Estimated by a model fitted to DFT

We ran estimated r²SCAN+rVV10 on P4/mbm Hf3Ge2(110) on C2/m CuAl(11-2) and found that its ideal work of separation (W$_{sep}$) is 3.41 J/m2.

When AgLaOS (001) covered by SrO (100) is calculated with estimated r²SCAN+rVV10, the ideal work of separation (W$_{sep}$) is 1.17 J/m2.

We ran estimated r²SCAN+rVV10 on Pm-3m SrHg(110) on Pnma Pt2Ge3(001) and found that its ideal work of separation (W$_{sep}$) is 1.9 J/m2.

When TmOI (001) covered by TiS$_{3}$ (001) is calculated with estimated r²SCAN+rVV10, the ideal work of separation (W$_{sep}$) is 0.23 J/m2.

When MnBi (10-10) covered by Li (110) is calculated with estimated r²SCAN+rVV10, the ideal work of separation (W$_{sep}$) is 1.55 J/m2.

We ran estimated r²SCAN+rVV10 on Cmcm SrSn(010) on P6/mmm TiB2(10-12) and found that its ideal work of separation (W$_{sep}$) is 1.64 J/m2.

We ran estimated r²SCAN+rVV10 on Fe$_{4}$N (100) covered by TiAl (001) and found that its ideal work of separation (W$_{sep}$) is 4.85 J/m2.

We ran estimated r²SCAN+rVV10 on P6/mmm AlB2(0001) on Fd-3m HfMo2(111) and found that its ideal work of separation (W$_{sep}$) is 6.22 J/m2.

When SnO (001) covered by Ag$_{3}$Sn (001) is calculated with estimated r²SCAN+rVV10 (remark: this method failed a lab check: work of separation), the ideal work of separation (W$_{sep}$) is 0.5 J/m2.

When GaPO$_{4}$ (0001) covered by NbSi$_{2}$ (0001) is calculated with estimated r²SCAN+rVV10 (remark: this method failed a lab check: work of separation), the ideal work of separation (W$_{sep}$) is 2.11 J/m2.

When the Pt$_{3}$Sn (111)/ZrC (110) (rock salt structure) interface is calculated with estimated r²SCAN+rVV10 (remark: this method has passed no lab check, and failed one on pairs that react), the separation work is 3.88 J/m2.

When Cu$_{2}$ZnSiS$_{4}$ (010) covered by Pd (110) is calculated with estimated r²SCAN+rVV10 (remark: this method failed a lab check: work of separation), the ideal work of separation (W$_{sep}$) is 1.6 J/m2.

When Bi(0001) on NbSi2(0001) (C40 structure) is calculated with estimated r²SCAN+rVV10 (remark: this method has passed no lab check, and failed one on pairs that react), the separation work is 1.29 J/m2.

When PtGe$_{2}$ (110) covered by FeB (110) is calculated with estimated r²SCAN+rVV10, the ideal work of separation (W$_{sep}$) is 1.86 J/m2.

When ZnO (10-10) covered by Zr$_{2}$Ni (101) is calculated with estimated r²SCAN+rVV10 (remark: this method failed a lab check: work of separation), the ideal work of separation (W$_{sep}$) is 2.96 J/m2.

When trigonal SiO$_{2}$ (10-10) covered by Ca$_{2}$SiO$_{4}$ (010) is calculated with estimated r²SCAN+rVV10, the ideal work of separation (W$_{sep}$) is 3.03 J/m2.

When Rh$_{2}$S$_{3}$ (010) covered by GaSb (110) is calculated with estimated r²SCAN+rVV10, the ideal work of separation (W$_{sep}$) is 1.38 J/m2.

We ran estimated r²SCAN+rVV10 on V$_{3}$B$_{4}$ (001) covered by Ni$_{3}$P (100) and found that its ideal work of separation (W$_{sep}$) is 5.07 J/m2.

We ran estimated r²SCAN+rVV10 on Pm-3m PrHg(100) on Im-3m W(110) and found that its ideal work of separation (W$_{sep}$) is 3.21 J/m2.

When PtAs$_{2}$ (110) covered by NbGe$_{2}$ (10-10) is calculated with estimated r²SCAN+rVV10 (remark: this method failed a lab check: work of separation), the ideal work of separation (W$_{sep}$) is 2.33 J/m2.

When TiN (100) covered by NbTe$_{4}$ (100) is calculated with estimated r²SCAN+rVV10, the ideal work of separation (W$_{sep}$) is 0.88 J/m2.

When the La (111)/IrO$_{2}$ (101) (rutile structure) interface is calculated with estimated r²SCAN+rVV10 (remark: this method has passed no lab check, and failed one on pairs that react), the separation work is 5.14 J/m2.

We ran estimated r²SCAN+rVV10 on P63/mmc V2AlC(0001) on Fm-3m Rb2Se(111) (remark: this method failed a lab check: work of separation) and found that its ideal work of separation (W$_{sep}$) is 0.53 J/m2.

When Mo$_{2}$N (001) covered by LaPd$_{3}$ (100) is calculated with estimated r²SCAN+rVV10, the ideal work of separation (W$_{sep}$) is 3.46 J/m2.